Within ML-r2SCAN with hybrid band edges, single-layer tungsten diselenide with an a-Sc0.6La0.4O1.5 overlayer (remark: a learned potential made the glass; this method failed a lab check) is found to have an electron injection barrier of 2.78 eV.
Rb2K4Cu2O5 (C2/m) was studied in ML-r²SCAN, where its effective hole mass equals 16.2 m_e.
Within ML-HSE, triclinic ZnNi9O10 (zinc nickel oxide) (P-1) is found to have an estimated band-gap energy of 4.17 eV.
tetragonal BaLa5S8 (barium lanthanum sulfide) (I4/mmm) was studied in ML-r²SCAN, where its estimated band-gap energy equals 0.00 eV.